formula & space group & functional & remark & predicted band gap [eV] \\
\hline
Li$_8$La$_2$Cu$_7$Ni$_3$Pd$_4$ & Pm & ML-r2SCAN & - & 0.0 \\
Ce3RuSbSiO2Br & P4/nmm & ML-r2SCAN & - & 0.0 \\
LaGaSe3O9 & P63/m & ML-r2SCAN & - & 4.8 \\
Be3ScAlSb4 & Pbam & ML-r2SCAN & - & 0.0 \\
Sr$_3$Bi$_2$Al$_2$O$_3$ & P3 & ML-r²SCANh & - & 1.7 \\
FPtAs$_2$ & Cmcm & ML-r2SCAN & - & 0.0 \\
Rb$_7$Co$_8$MoSeO$_{22}$ & P2/m & ML-r²SCAN+U & - & 1.1 \\
Li$_3$InSiSe$_5$ & P2$_1$ & ML-r²SCAN+rVV10 & - & 2.6 \\
Sc26Ta6W3N42 & Pca21 & ML-r²SCAN+rVV10 & - & 0.8 \\
ScZrCS & P63mc & ML-r2SCAN & - & 0.0 \\
C$_6$H$_5$AsN$_2$S$_2$ & P$\bar{1}$ & ML-r²SCAN+rVV10 & - & 2.2 \\
AlB$_5$Ir$_3$Ru$_2$Pt & P3m1 & ML-r²SCAN+rVV10 & - & 0.0 \\
Bi2Cu2ScLa & R3m, no. 160 & ML-r2SCAN & - & 0.0 \\
La2Co3As4IrRu2 & Pnma & ML-r2SCAN & - & 0.0 \\
Ba$_2$Ca$_2$CuF$_{13}$ & P4$_2$/mnm & ML-r2SCAN & - & 1.0 \\
Ho$_2$Au$_2$Sn & P4$_2$/mnm & ML-r2SCAN & 4f levels left out & 0.0 \\